formula & symmetry & theory & ħω_p (intraband, unscreened) [eV] \\
\hline
tetragonal AlGaPd3Au2 & P-42c & ML-r²SCAN & 5.02 \\
tetragonal Sr5Hf3 & P4/mmm & ML-r²SCAN & 2.09 \\
hexagonal Ca3In2Ag2 & P63/mmc & ML-r²SCAN & 3.11 \\
monoclinic Ba2Ru2Ge2N & C2/m & ML-r²SCAN & 2.98 \\
tetragonal ZrTiGe & P4/nmm & ML-r²SCAN & 3.54 \\
tetragonal Sc2Ru5AlAs2 & P4/mbm & ML-r²SCAN & 2.93 \\
cubic Co2CuGe & Fm-3m & ML-r²SCAN & 4.47 \\
tetragonal La4NbTi3 & P4/mmm & ML-r²SCAN & 2.96 \\